Estimates for ideal, clean interfaces

compound; theory; remark; interfacial work of separation [J m-2]
Na4OI2(001) (I4/mmm)/SnF4(001) (I4/mmm) interface; ML-predicted r2SCAN+rVV10; -; 0.2
As(0001) (R-3m)/GaS(0001) (P63/mmc) interface; ML-predicted r2SCAN+rVV10; this method failed a lab check: work of separation; 0.29
MgB2(0001) (P6/mmm)/GaSb(110) (F-43m) interface; ML-predicted r2SCAN+rVV10; this method failed a lab check: work of separation; 1.83
Pt(110) (Fm-3m)/CaPtF6(01-12) (R-3) interface; ML-predicted r2SCAN+rVV10; this method failed a lab check: work of separation; 0.8
RuO2(110) (P42/mnm)/MoC(10-10) (P-6m2) interface; ML-predicted r2SCAN+rVV10; -; 2.44
BaSe(100) (Fm-3m)/WO3(001) (P4/nmm) interface; ML-predicted r2SCAN+rVV10; -; 0.37
Pnma TlF3(101) on Fm-3m CeO2(111); ML-predicted r2SCAN+rVV10; -; 1.54
Cr(110) on top of α-silicon nitride-structured Si3N4(10−10); ML-predicted r2SCAN+rVV10; this method failed its lab check; 2.65
TbHg(110) (Pm-3m)/Ru2Si(100) (Pnma) interface; ML-predicted r2SCAN+rVV10; -; 3.73
MnAs(10-10) (P63/mmc)/Nb2AlC(0001) (P63/mmc) interface; ML-predicted r2SCAN+rVV10; -; 3.16
Au(111) (Fm-3m)/Ta3N5(001) (Cmcm) interface; ML-predicted r2SCAN+rVV10; this method failed a lab check: work of separation; 1.31
Fd-3m Mg2GeO4(111) on Pnma SrZnO2(001); ML-predicted r2SCAN+rVV10; -; 2.67
Fm-3m TiN(100) on P4/nmm PrOCl(001); ML-predicted r2SCAN+rVV10; this method failed a lab check: work of separation; 0.51
WSi2(101) (I4/mmm)/NaO(10-10) (P-62m) interface; ML-predicted r2SCAN+rVV10; this method failed a lab check: work of separation; 2.55
I41/amd Mo2N(001) on Pnnm RuAs2(101); ML-predicted r2SCAN+rVV10; this method failed a lab check: work of separation; 2.96
TaTe4(110) (P4/mcc)/Cu(100) (Fm-3m) interface; ML-predicted r2SCAN+rVV10; -; 1.39
Zr(0001) on Sr-ended SrHfO3(010) (orthorhombic perovskite structure); ML-predicted r2SCAN+rVV10; this method failed a lab check: a work of adhesion's change between two substrates; 1.62
YNi2(111) (Fd-3m)/LaNi2(111) (Fd-3m) interface; ML-predicted r2SCAN+rVV10; -; 3.39
Ta2Si(101) (I4/mcm)/NbP(101) (I41md) interface; ML-predicted r2SCAN+rVV10; -; 3.78
Zn(0001) (P63/mmc)/YMg(110) (Pm-3m) interface; ML-predicted r2SCAN+rVV10; -; 2.01
I4/mcm W5Si3(110) on Fm-3m Rh(100); ML-predicted r2SCAN+rVV10; -; 5.36
Ru(10-11) (P63/mmc)/TaAs(103) (I41md) interface; ML-predicted r2SCAN+rVV10; -; 3.84
ZrGe(001) (Pnma)/Ta5Si3(110) (I4/mcm) interface; ML-predicted r2SCAN+rVV10; -; 3.84
RuAl(110) (Pm-3m)/Tl2O(0001) (R-3m) interface; ML-predicted r2SCAN+rVV10; this method failed a lab check: work of separation; 1.49
Imma BaAg2(011) on P63/mmc Nb2AlC(0001); ML-predicted r2SCAN+rVV10; -; 2.11
NbSi2(10-10) (P6222)/ZrRu(100) (Pm-3m) interface; ML-predicted r2SCAN+rVV10; -; 4.94
BaNbO3(110) (Pm-3m)/ScAl3(110) (Pm-3m) interface; ML-predicted r2SCAN+rVV10; -; 2.18
Rh(100) (Fm-3m)/ErSb(100) (Fm-3m) interface; ML-predicted r2SCAN+rVV10; -; 3.2
CaBr2(110) (Pnnm)/KErTe2(10-14) (R-3m) interface; ML-predicted r2SCAN+rVV10; -; 0.53
Fm-3m Co2MnSi(110) on Fd-3m Ge(110); ML-predicted r2SCAN+rVV10; this method failed a lab check: work of separation; 3.02
Tl(0001) on top of RuB2(110); ML-predicted r2SCAN+rVV10; this method has passed no lab check, and failed one on pairs that react; 1.54
Cu3Au(100) (Pm-3m)/Sr3Sn2O7(100) (Cmcm) interface; ML-predicted r2SCAN+rVV10; this method failed a lab check: work of separation; 1.04